According to ML-DFT-r2SCAN, orthorhombic CdYSi$_{2}$BO$_{7}$ (Pnma) (at 300 K) has a heat-capacity-weighted anharmonic linewidth (% of frequency) of 2.18.
At the ML-r2SCAN+U level, cubic rubidium nickel trifluoride (Pm$\bar{3}$m) (at 300 K) shows a heat-capacity-weighted anharmonic linewidth (% of frequency) of 2.51.
According to ML-DFT-r2SCAN, monoclinic In$_{2}$ZnAg$_{2}$S$_{5}$ (Cm) (at 300 K) has a heat-capacity-weighted anharmonic linewidth (% of frequency) of 3.74.
At the ML-DFT-r2SCAN level, tetragonal dibarium titanate (P4$_{2}$/ncm) (at 300 K) shows a heat-capacity-weighted anharmonic linewidth (% of frequency) of 3.37.
At the ML-r2SCAN+rVV10 level, orthorhombic InCa$_{2}$SbSe$_{5}$ (Cmc2$_{1}$) (at 300 K) shows a heat-capacity-weighted anharmonic linewidth (% of frequency) of 5.28.
According to ML-DFT-r2SCAN, monoclinic AgHfO$_{5}$P (C2/c) (at 300 K) has a heat-capacity-weighted anharmonic linewidth (% of frequency) of 5.92.
At the ML-DFT-r2SCAN level, triclinic RuBiMg$_{2}$O$_{6}$ (P$\bar{1}$) (at 300 K) shows a heat-capacity-weighted anharmonic linewidth (% of frequency) of 2.81.
According to ML-DFT-r2SCAN, Ca2GaBiF10 (P4/mbm) (at 300 K) has a heat-capacity-weighted anharmonic linewidth (% of frequency) of 5.61.
According to ML-DFT-r2SCAN, orthorhombic GaBiAg$_{2}$S$_{4}$ (Pmn2$_{1}$) (at 300 K) has a heat-capacity-weighted anharmonic linewidth (% of frequency) of 5.87.
At the ML-DFT-r2SCAN level, trigonal PtBaTeO$_{6}$ (P312) (at 300 K) shows a heat-capacity-weighted anharmonic linewidth (% of frequency) of 0.84.
According to ML-DFT-r2SCAN, tetragonal Ga$_{2}$MgGeN$_{4}$ (I$\bar{4}$2m) (at 300 K) has a heat-capacity-weighted anharmonic linewidth (% of frequency) of 0.38.
At the ML-DFT-r2SCAN level, monoclinic Zn$_{2}$Ba$_{8}$Ge$_{3}$O$_{16}$ (C2/c) (at 300 K) shows a heat-capacity-weighted anharmonic linewidth (% of frequency) of 5.05.